Estimates, from a fitted model

Columns: ML-estimated fundamental gap [electron-volts]; ML-estimated formation enthalpy [eV/atom]; ML-estimated Hill shear modulus [GPa]
GeS1.9O0.1 is 3.35 -0.50 14.8
I-42m Ag3Hf0.72Er0.28S4 is 1.67 -0.75 15.7
H8S2Br2O5 is 5.38 -0.77 6.6
GdHO2 is 5.68 -2.8 47.0
I-42d GaAs0.57P0.43 is 1.95 -0.46 50
Pm-3m Ag3OI is 1.17 -0.26 13.9
Lu1.8Nd0.2O3 is 5.58 -3.9 73
LiInBr4O12 is 4.89 -0.40 15.2
BaMgZr3ZnN6 is 2.33 -1.4 84
BiCa0.6OSr2.4 is 0.97 -1.8 31.4
NaSr4Nb3O12 is 3.95 -3.1 64
TbPrO3 is 4.86 -3.8 68
K7NbTe6 is 1.83 -1.0 6.3
Al0.1In0.9As is 0.62 -0.32 29.5
SbSeCl is 1.96 -0.56 11.9
RbLaTeS is 3.00 -1.9 18.6
FeTlS is 0.60 -0.33 19.7
Al7O5F11 is 10.20 -3.8 94
Mn0.91Sr0.09S is 2.47 -1.1 31.0
K2La2Sb2Se9 is 1.48 -1.2 14.0
Ba13ZnSe11S3 is 3.12 -2.3 22.7
NiC4SN4 is 3.79 0.34 8.6
Rb2Ce(VO4)2 is 2.17 -2.8 21.5
P21/c Ge(SO3)2 is 5.82 -1.4 18.5